Q: What does ML-r²SCAN give for Ca2YMg2 (Cmmm)?
A: The vibrational free energy (200 K) is -2.1 meV/atom.

Q: What does ML-r2SCAN+U+rVV10 give for MnW2O8 (P-1)?
A: The vibrational free energy (200 K) is 68.8 meV/atom.

Q: What does ML-r2SCAN+rVV10 give for lithium hexahydroxoplatinate(IV) (P-3)?
A: The vibrational free energy (200 K) is 164.6 meV/atom.

Task: estimate the ML-r2SCAN+rVV10 result for arsenic pentafluoride (Pnma).
Answer: vibrational free energy (200 K) 47.4 meV/atom

Task: estimate the ML-r2SCAN+rVV10 result for ordered Ba$_{0.5}$Ca$_{0.5}$Te (R-3m).
Answer: vibrational free energy (200 K) -19.1 meV/atom

Task: estimate the ML-r2SCAN+rVV10 result for AgSbTe (Pnma).
Answer: vibrational free energy (200 K) -26.7 meV/atom

Q: What does ML-r²SCAN give for LaBe$_4$BiTePb$_2$O$_9$ (Iba2)?
A: The vibrational free energy (200 K) is 57.5 meV/atom.

Task: estimate the ML-r²SCAN result for LiAlSb$_4$S$_8$ (F-43m).
Answer: vibrational free energy (200 K) 10.6 meV/atom

Task: estimate the ML-r2SCAN+U result for MnFeSbO$_6$ (P4$_2$nm).
Answer: vibrational free energy (200 K) 69.9 meV/atom

Task: estimate the ML-r2SCAN+rVV10 result for Ni$_3$P$_2$Se$_8$ (P-3m1).
Answer: vibrational free energy (200 K) 10.0 meV/atom

Q: What does ML-r2SCAN+U give for LiCoF4 (P21/c)?
A: The vibrational free energy (200 K) is 45.3 meV/atom.

Task: estimate the ML-r²SCAN result for CeCo6P4 (P-6m2).
Answer: vibrational free energy (200 K) 34.2 meV/atom

Task: estimate the ML-r²SCAN result for CuBTe$_2$ (Pna2$_1$).
Answer: vibrational free energy (200 K) 19.3 meV/atom

Task: estimate the ML-r²SCAN result for ordered Sr$_{0.75}$Ca$_{0.25}$O (Pm-3m).
Answer: vibrational free energy (200 K) 26.1 meV/atom

Q: What does ML-r²SCAN give for molybdenum trisulfide (R3c)?
A: The vibrational free energy (200 K) is 35.8 meV/atom.

Q: What does ML-r²SCAN give for barium orthotitanate (I4/mmm)?
A: The vibrational free energy (200 K) is 35.0 meV/atom.